Formula	Symmetry	Method	Imaginary part of the interband dielectric function at 1.5 eV
cubic YbSc2	Fd-3m	ML-r2SCAN	21.6
orthorhombic BaLaGe2	Pmmn	ML-r2SCAN	13.7
monoclinic CaAu3Al3	P2_1/m	ML-r2SCAN	23.9
hexagonal V6Ga2B	P-62m	ML-r2SCAN	33.7
trigonal Ta3Ti2RuH9	P-3m1	ML-r2SCAN+U	24.7
tetragonal MgFe2BP	I4mm	ML-r2SCAN	22.7
rhombohedral CaY2MgAu4	R-3m	ML-r2SCAN	9.7
tetragonal Pt6GaGe	I-42m	ML-r2SCAN	32.3
triclinic Sr2Al10Cu12Ag9Sb3	P1	ML-r2SCAN	30.9
tetragonal VPd5Cu2	I4/mmm	ML-r2SCAN	47.7
tetragonal Ni5ZnGa4	P4/mmm	ML-r2SCAN	6.9
monoclinic Ni2Ga2Zn	C2/m	ML-r2SCAN	17.1